Approximate values from a learned model for possibly hypothetical materials (not first-principles results)

Ru<sub>5</sub>CoSc<sub>2</sub>B<sub>2</sub> (P4/mbm)
functional: ML-r²SCAN
unscreened plasma frequency: 3.18 eV

Pt<sub>15</sub>ZnAl<sub>3</sub>Y<sub>2</sub> (C222)
functional: ML-r²SCAN
electrical resistivity at 300 K: 25.3 micro-ohm cm

LuSb3S6(001) (P2_1/m, no. 11)
functional: ML-r2SCAN+rVV10
E<sub>vac</sub> − E<sub>VBM</sub>: 5.95 eV

Zn<sub>2</sub>CdHgS<sub>4</sub> (I-4)
functional: ML-r2SCAN+rVV10, averaged at 300 K
⟨m<sub>h</sub>*⟩: 0.83 m_e

In<sub>0.1875</sub>Al<sub>0.625</sub>Ga<sub>0.1875</sub>As/Si<sub>0.0625</sub>Ge<sub>0.9375</sub> heterojunction, strained to InP (001)
functional: ML-HSE06+SOC
remark: this method failed a lab check
conduction band step from In<sub>0.1875</sub>Al<sub>0.625</sub>Ga<sub>0.1875</sub>As to Ge<sub>0.9375</sub>Si<sub>0.0625</sub>: -0.51 eV

TaCoSe2 (Pmmn)
functional: ML-r²SCAN
incompressibility: 36.5 GPa

In<sub>2</sub>Na<sub>2</sub>SiSe<sub>6</sub> (Cc)
functional: ML-HSE06
predicted energy band gap: 2.59 eV

melt-quenched amorphous Si<sub>11</sub>Te<sub>47</sub>Se<sub>21</sub>S<sub>21</sub>
functional: an ML model of a learned potential
density (d): 4.34 g cm⁻³

amorphous Hf0.8La0.2O1.38N0.35 on GaN
functional: ML-r2SCAN with hybrid band edges
remark: a learned potential made the glass; this method failed a lab check
ΔE<sub>c</sub> (barrier for electrons): 1.41 eV

Be<sub>5</sub>Na<sub>4</sub>K<sub>6</sub>Cs<sub>10</sub>P<sub>10</sub> (P1), temperature: 300
functional: ML-r²SCAN
directionally averaged lattice thermal conductivity κ<sub>l</sub> at 300 K for a monoisotopic composition (Peierls–Boltzmann equation, r2SCAN): 0.44 W/m·K

LaTe(100) (Fm-3m)/ZnS(110) (F-43m) interface, coincidence cell 4
functional: ML-r2SCAN+rVV10 with HSE06 band edges
remark: this method failed a lab check
electron Schottky barrier: 0.82 eV

SrPt4Sb6 (C2/c)
functional: ML-r2SCAN+rVV10
predicted energy band gap: 0.00 eV